# Learned estimates of DFT results for materials that may not exist

[ML-PBEsol+SOC] K3Ca3P7Ir7 (No. 198): resistivity ρ at 300 K = 152 μΩ·cm
[ML-DFT (r2SCAN)] Y2ScPt3Si4 (No. 115): unscreened plasma frequency = 3.80 eV
[ML-r2SCAN+rVV10] LaPd2 (No. 227), (311) facet: vacuum work function = 3.22 eV
[ML-r2SCAN+rVV10] Mg0.55Zr0.39Nb0.06O0.269N0.807 glass (remark: a learned potential made the glass): elastic modulus (E) = 135 GPa
[ML-r2SCAN+rVV10] Y49Te24Se27 glass (at.%) (remark: a learned potential made the glass): mass density (ρ) = 5.35 g/cc
[ML-HSE06+SOC] junction between In0.9375Ga0.0625As0.9375Sb0.0625 and Al0.8125Ga0.1875As0.125Sb0.875 on a (001) InP substrate (remark: this method failed a lab check): VBO (In0.9375Ga0.0625As0.9375Sb0.0625 − Al0.8125Ga0.1875As0.125Sb0.875) = -0.21 eV
[ML-r2SCAN+rVV10] RaAlSiH (No. 156): hole mass = 0.65 m0
[ML-r2SCAN+rVV10] Li3Sr2PaSe6 (No. 12), (31-1) facet, from the bulk band edges: ionisation energy = 5.20 eV
[ML-DFT (r2SCAN)] GdSeCl (Pmmn), (001) surface: ionisation energy = 6.71 eV
[ML-r2SCAN+rVV10 with HSE06 band edges] I4/mmm TiAl3(001) on P63mc CdSe(10-10) (remark: this method failed a lab check): n-type Schottky barrier height = -0.10 eV
[ML-r2SCAN+rVV10] bilayer AuNaCl4 (remark: this method failed a lab check): interfacial work of separation = 0.217 J m⁻²
[ML-DFT (r2SCAN)] Ti6AsN2S2 (No. 12): predicted band gap = 0.00 eV